Values estimated by a neural network (not calculations):

At the ML-r2SCAN level, Bi2ZnPdO6 in R3 shows an energy separation ΔE to the next valence band of 0.165 eV.

At the ML-r2SCAN level, orthorhombic RaMgIn<sub>2</sub>As<sub>2</sub>H<sub>4</sub> in Cmcm, #63 shows an energy separation ΔE to the next valence band of 0.064 eV.

At the ML-r2SCAN level, Ag5VO4F2 in Amm2 shows an energy separation ΔE to the next valence band of 0.265 eV.

At the ML-r2SCAN level, triclinic Sr<sub>3</sub>ZrSn<sub>3</sub>Ge<sub>2</sub>O<sub>15</sub> in P-1, #2 shows an energy separation ΔE to the next valence band of 0.014 eV.